ML estimates for known or invented materials (not first-principles results).

V3Fe5Zn2 (space group R-3m), (0001)-oriented surface by ML-BEEF-vdW, on RPBE's structures => H adsorption energy (BEEF-vdW) -0.53 eV
non-crystalline (ZnO)0.42(SnO2)0.36(GeO2)0.22 by ML-r²SCAN+rVV10 (remark: a learned potential made the glass) => formation energy relative to the pure elements -1.69 eV per atom
MoSn2 (space group Pmmm), (212) surface by an ML model of the study of adsorption in HSE06+D4 (starting from r²SCAN's structures) => adsorption energy ΔE_O calculated with HSE06+D4 -0.58 eV
IrO2(110)–PtTe2 monolayer interface by ML-r²SCAN+rVV10 => unrelaxed separation energy per unit area 1.19 J/m2
Cu2Mg2O3 (space group I4_1/amd) by ML-r²SCAN+U, with HSE06's ε∞ => total (electronic + ionic) dielectric constant 9.4
Li5Hf3Se8 (space group R-3) by ML-r²SCAN+rVV10 => E_f -1.53 eV per atom
Fe2Rh5Ge (space group Pbam), (041)-oriented surface by ML-DFT (r2SCAN) => E_surf 2.01 J/m2
a-SiO2/(V,Ba)Ox/a-HfO2 (V:Ba = 75:25 in the interlayer) by ML-DFT (r2SCAN) (remark: a learned potential made the glass; this method failed a lab check; the HfO2 is largely crystalline) => threshold-voltage change (ΔVTH) -0.594 V
Ba3ScPTeS3 (space group P-1), (112)-oriented surface by ML-r²SCAN+rVV10 => E_surf 0.54 J/m2
NbRhPtAu (space group I-4m2) by ML-DFT (r2SCAN) => plasma frequency 4.91 eV
Sr3In2As4 (space group C2/c), native arsenic interstitial by ML-hybrid DFT (HSE06) (remark: further charges may be stable) => (+/0) defect level above the top of the valence band 0.31 eV
Ba2Nb3O9(OH) (space group P2_12_12_1) by ML-DFT (r2SCAN) => effective mass of a hole (m*h) 6.5 m₀